# Machine-learning estimates for known or invented materials (not first-principles results)

Formula  Symmetry  Case  Functional  Remark  Result
tetragonal IrCoMn2  I-4m2, No. 119  -  ML-r²SCAN  without LO-TO splitting  highest optical phonon frequency at Γ 255 cm-1
tetragonal MoV2TiO10  P4, No. 75  -  ML-r2SCAN+U  -  m_h 2.78 m_e
monoclinic IrSmO2N  Pc, No. 7  -  ML-r²SCAN  -  shear modulus G 83 GPa
SrGe4Ir3Ru15  P-6m2  -  ML-r²SCAN  -  resistivity ρ at 300 K 57 uOhm cm
a-Si0.55Al0.45O1.62N0.1  -  -  ML-r²SCAN  a learned potential made the glass  static dielectric constant 5.79
monoclinic AcTlGeS4  P21/m, No. 11  (10-1) surface plane, from the bulk band edges  ML-r2SCAN+rVV10  -  valence band maximum below the vacuum level 5.38 eV
orthorhombic SnTaHf  Imma, No. 74  -  ML-r²SCAN  -  K_0 147 GPa
monoclinic InSeO4F  C2/m, No. 12  (001) surface plane  ML-r2SCAN+D4  -  valence band maximum below the vacuum level 9.18 eV